Properties predicted by machine learning for known or invented materials:

formula & functional & remark & result \\
\hline
In$_{0.625}$Ga$_{0.375}$As$_{0.0625}$P$_{0.9375}$/Al$_{0.5}$Ga$_{0.5}$As$_{0.75}$P$_{0.25}$ heterojunction (substrate: Ge(110)) & ML-HSE06 + SOC & this method failed a lab check & conduction-band edge of Al$_{0.5}$Ga$_{0.5}$As$_{0.75}$P$_{0.25}$ above that of In$_{0.625}$Ga$_{0.375}$As$_{0.0625}$P$_{0.9375}$ 0.3 eV \\
MgS$_{0.9375}$Se$_{0.0625}$/GaP$_{0.5}$Sb$_{0.5}$ heterojunction (substrate: GaAs(001)) & ML-HSE06 + SOC & this method failed a lab check & conduction-band edge of GaP$_{0.5}$Sb$_{0.5}$ above that of MgS$_{0.9375}$Se$_{0.0625}$ -0.2 eV \\
CdS0.6875Te0.3125/Al0.25Ga0.75As on InP(001) & ML-HSE06 + SOC & this method failed a lab check & conduction-band edge of Al$_{0.25}$Ga$_{0.75}$As above that of CdS$_{0.6875}$Te$_{0.3125}$ 0.4 eV \\
GaAs$_{0.625}$Sb$_{0.375}$/GaAs$_{0.875}$Sb$_{0.125}$ heterojunction (substrate: GaAs(110)) & ML-HSE06 + SOC & this method failed a lab check & conduction-band edge of GaAs$_{0.875}$Sb$_{0.125}$ above that of GaAs$_{0.625}$Sb$_{0.375}$ -0.1 eV \\
In0.625Ga0.375As/Hg0.3125Cd0.6875S0.875Se0.125 on GaSb(001) & ML-HSE06 + SOC & this method failed a lab check & conduction-band edge of Hg$_{0.3125}$Cd$_{0.6875}$S$_{0.875}$Se$_{0.125}$ above that of In$_{0.625}$Ga$_{0.375}$As 0.1 eV \\
In0.5Ga0.5As0.9375Sb0.0625/Zn0.1875Mg0.8125S0.5625Se0.4375 on InP(001) & ML-HSE06 + SOC & this method failed a lab check & conduction-band edge of Zn$_{0.1875}$Mg$_{0.8125}$S$_{0.5625}$Se$_{0.4375}$ above that of In$_{0.5}$Ga$_{0.5}$As$_{0.9375}$Sb$_{0.0625}$ 1.0 eV \\
In$_{0.0625}$Al$_{0.9375}$As$_{0.5625}$P$_{0.4375}$/AlAs heterojunction (substrate: GaAs(110)) & ML-HSE06 + SOC & this method failed a lab check & conduction-band edge of AlAs above that of In$_{0.0625}$Al$_{0.9375}$As$_{0.5625}$P$_{0.4375}$ 0.1 eV \\
Zn$_{0.5}$Cd$_{0.5}$S$_{0.8125}$Te$_{0.1875}$/Sn heterojunction (substrate: GaAs(110)) & ML-HSE06 + SOC & this method failed a lab check & conduction-band edge of Sn above that of Zn$_{0.5}$Cd$_{0.5}$S$_{0.8125}$Te$_{0.1875}$ 0.0 eV \\
CdS$_{0.0625}$Se$_{0.9375}$/In$_{0.375}$Ga$_{0.625}$As$_{0.25}$Sb$_{0.75}$ heterojunction (substrate: Al$_{0.875}$Ga$_{0.125}$Sb(110)) & ML-HSE06 + SOC & this method failed a lab check & conduction-band edge of In$_{0.375}$Ga$_{0.625}$As$_{0.25}$Sb$_{0.75}$ above that of CdS$_{0.0625}$Se$_{0.9375}$ 0.3 eV \\
ZnSe$_{0.75}$Te$_{0.25}$/In$_{0.375}$Ga$_{0.625}$As heterojunction (substrate: InP(110)) & ML-HSE06 + SOC & this method failed a lab check & conduction-band edge of In$_{0.375}$Ga$_{0.625}$As above that of ZnSe$_{0.75}$Te$_{0.25}$ -0.6 eV \\
In$_{0.5}$Al$_{0.375}$Ga$_{0.125}$As$_{0.125}$P$_{0.875}$/ZnSe$_{0.875}$Te$_{0.125}$ heterojunction (substrate: In$_{0.25}$Ga$_{0.75}$As(001)) & ML-HSE06 + SOC & this method failed a lab check & conduction-band edge of ZnSe$_{0.875}$Te$_{0.125}$ above that of In$_{0.5}$Al$_{0.375}$Ga$_{0.125}$As$_{0.125}$P$_{0.875}$ -0.2 eV \\
Al$_{0.125}$Ga$_{0.875}$N/In$_{0.1875}$Al$_{0.625}$Ga$_{0.1875}$N heterojunction (substrate: GaN(0001)) & ML-HSE06 + SOC & this method failed a lab check & conduction-band edge of In$_{0.1875}$Al$_{0.625}$Ga$_{0.1875}$N above that of Al$_{0.125}$Ga$_{0.875}$N 0.0 eV \\
InAs$_{0.4375}$P$_{0.5625}$/In$_{0.3125}$Al$_{0.6875}$As heterojunction (substrate: InP(110)) & ML-HSE06 + SOC & this method failed a lab check & conduction-band edge of In$_{0.3125}$Al$_{0.6875}$As above that of InAs$_{0.4375}$P$_{0.5625}$ 0.6 eV \\
GaAs/AlP$_{0.75}$Sb$_{0.25}$ heterojunction (substrate: AlAs$_{0.5}$P$_{0.5}$(001)) & ML-HSE06 + SOC & this method failed a lab check & conduction-band edge of AlP$_{0.75}$Sb$_{0.25}$ above that of GaAs -0.3 eV \\
Ge$_{0.875}$Sn$_{0.125}$/Si$_{0.375}$Ge$_{0.625}$ heterojunction (substrate: Ge$_{0.9375}$Sn$_{0.0625}$(001)) & ML-HSE06 + SOC & this method failed a lab check & conduction-band edge of Si$_{0.375}$Ge$_{0.625}$ above that of Ge$_{0.875}$Sn$_{0.125}$ -0.1 eV \\
InAs$_{0.5625}$P$_{0.4375}$/ZnS$_{0.25}$Se$_{0.0625}$Te$_{0.6875}$ heterojunction (substrate: Hg$_{0.375}$Cd$_{0.625}$S(001)) & ML-HSE06 + SOC & this method failed a lab check & conduction-band edge of ZnS$_{0.25}$Se$_{0.0625}$Te$_{0.6875}$ above that of InAs$_{0.5625}$P$_{0.4375}$ 0.9 eV \\
AlAs/Al$_{0.3125}$Ga$_{0.6875}$As heterojunction (substrate: InP(001)) & ML-HSE06 + SOC & this method failed a lab check & conduction-band edge of Al$_{0.3125}$Ga$_{0.6875}$As above that of AlAs -0.1 eV \\
Si$_{0.75}$Ge$_{0.25}$/Si$_{0.8125}$Ge$_{0.1875}$ heterojunction (substrate: Si$_{0.75}$Ge$_{0.25}$(001)) & ML-HSE06 + SOC & this method failed a lab check & conduction-band edge of Si$_{0.8125}$Ge$_{0.1875}$ above that of Si$_{0.75}$Ge$_{0.25}$ 0.0 eV \\
In$_{0.375}$Al$_{0.0625}$Ga$_{0.5625}$As/Al$_{0.125}$Ga$_{0.875}$As$_{0.8125}$Sb$_{0.1875}$ heterojunction (substrate: GaAs(001)) & ML-HSE06 + SOC & this method failed a lab check & conduction-band edge of Al$_{0.125}$Ga$_{0.875}$As$_{0.8125}$Sb$_{0.1875}$ above that of In$_{0.375}$Al$_{0.0625}$Ga$_{0.5625}$As 0.4 eV \\
Sn/Al$_{0.875}$Ga$_{0.125}$P heterojunction (substrate: Ge(110)) & ML-HSE06 + SOC & this method failed a lab check & conduction-band edge of Al$_{0.875}$Ga$_{0.125}$P above that of Sn 0.1 eV \\
InAs/MgS0.5Se0.0625Te0.4375 on In0.375Ga0.625As(001) & ML-HSE06 + SOC & this method failed a lab check & conduction-band edge of MgS$_{0.5}$Se$_{0.0625}$Te$_{0.4375}$ above that of InAs 1.4 eV \\
AlAs$_{0.4375}$Sb$_{0.5625}$/AlAs heterojunction (substrate: InAs(001)) & ML-HSE06 + SOC & this method failed a lab check & conduction-band edge of AlAs above that of AlAs$_{0.4375}$Sb$_{0.5625}$ -0.3 eV \\
Hg$_{0.0625}$Cd$_{0.8125}$Mg$_{0.125}$S$_{0.125}$Se$_{0.875}$/InP heterojunction (substrate: InAs(110)) & ML-HSE06 + SOC & this method failed a lab check & conduction-band edge of InP above that of Hg$_{0.0625}$Cd$_{0.8125}$Mg$_{0.125}$S$_{0.125}$Se$_{0.875}$ 0.0 eV \\
GaAs$_{0.125}$Sb$_{0.875}$/In$_{0.5}$Al$_{0.5}$As heterojunction (substrate: In$_{0.045}$Ga$_{0.955}$As(110)) & ML-HSE06 + SOC & this method failed a lab check & conduction-band edge of In$_{0.5}$Al$_{0.5}$As above that of GaAs$_{0.125}$Sb$_{0.875}$ 0.1 eV \\
GaSb/Hg$_{0.0625}$Zn$_{0.9375}$Se$_{0.125}$Te$_{0.875}$ heterojunction (substrate: InAs(001)) & ML-HSE06 + SOC & this method failed a lab check & conduction-band edge of Hg$_{0.0625}$Zn$_{0.9375}$Se$_{0.125}$Te$_{0.875}$ above that of GaSb 0.3 eV \\
MgS$_{0.5}$Se$_{0.5}$/Zn$_{0.125}$Mg$_{0.875}$Se heterojunction (substrate: InP(001)) & ML-HSE06 + SOC & this method failed a lab check & conduction-band edge of Zn$_{0.125}$Mg$_{0.875}$Se above that of MgS$_{0.5}$Se$_{0.5}$ -0.2 eV \\
Al$_{0.8125}$Ga$_{0.1875}$N/In$_{0.25}$Ga$_{0.75}$N heterojunction (substrate: Al$_{0.3125}$Ga$_{0.6875}$N(0001)) & ML-HSE06 + SOC & this method failed a lab check & conduction-band edge of In$_{0.25}$Ga$_{0.75}$N above that of Al$_{0.8125}$Ga$_{0.1875}$N -1.6 eV \\
Zn0.1875Cd0.8125Se/InAs on GaSb(001) & ML-HSE06 + SOC & this method failed a lab check & conduction-band edge of InAs above that of Zn$_{0.1875}$Cd$_{0.8125}$Se -0.4 eV \\
In0.1875Ga0.8125As0.3125Sb0.6875/In0.875Al0.125As0.875Sb0.125 on InAs(110) & ML-HSE06 + SOC & this method failed a lab check & conduction-band edge of In$_{0.875}$Al$_{0.125}$As$_{0.875}$Sb$_{0.125}$ above that of In$_{0.1875}$Ga$_{0.8125}$As$_{0.3125}$Sb$_{0.6875}$ -0.3 eV \\
Cd0.125Mg0.875Se/In0.375Al0.625As0.5Sb0.5 on In0.54Al0.46As(001) & ML-HSE06 + SOC & this method failed a lab check & conduction-band edge of In$_{0.375}$Al$_{0.625}$As$_{0.5}$Sb$_{0.5}$ above that of Cd$_{0.125}$Mg$_{0.875}$Se 0.2 eV \\
Al$_{0.1875}$Ga$_{0.8125}$As$_{0.3125}$Sb$_{0.6875}$/Al$_{0.75}$Ga$_{0.25}$Sb heterojunction (substrate: In$_{0.375}$Al$_{0.625}$Sb(110)) & ML-HSE06 + SOC & this method failed a lab check & conduction-band edge of Al$_{0.75}$Ga$_{0.25}$Sb above that of Al$_{0.1875}$Ga$_{0.8125}$As$_{0.3125}$Sb$_{0.6875}$ 1.0 eV \\
Sn/Hg$_{0.4375}$Zn$_{0.5625}$S heterojunction (substrate: GaAs(110)) & ML-HSE06 + SOC & this method failed a lab check & conduction-band edge of Hg$_{0.4375}$Zn$_{0.5625}$S above that of Sn -0.4 eV \\